ML estimates for known or invented materials

When the point defect Mg_Mo in K2MoO8PYb (#73) is calculated with ML-r2SCAN with HSE06 band edges (remark: further charges may be stable), the acceptor ionization energy (0/-1) is 2.48 eV.